Estimates, from a fitted model

compound | ML-estimated compression modulus [GPa]
K4Cu3F10, 48.5
La2Bi, 51
CoEuSn3, 63
In0.94Bi0.06, 40.6
IBr2, 8.5
Cd2SiS4, 47.4
Ir0.04Rh0.96, 273
Ta0.41W0.59B, 332
WOF2, 58
Ta2NiSe6 (C2/m), 45.0
HoAuC2, 126
KFeTe2, 20.0
Mn3Bi2O6, 77
CsInSi2O6, 77
GeO1.8Se0.2, 56
K3ScS2O7, 40.7